| Formula | Symmetry | Functional | Energy distance to the next-lowest conduction band with the same spin orientation [eV] |
|---|---|---|---|
| Eu2H2IBr | P4mm | ML-r²SCAN+rVV10 | 0.60 |
| Ba3Co3Cu8As4Ru2O30 | C2/c | ML-r²SCAN+U | 0.01 |
| MnTaI2O8 | Cmmm | ML-r²SCAN+U | 0.76 |
| K5NpS5 | C2/m | ML-DFT (r2SCAN) | 0.04 |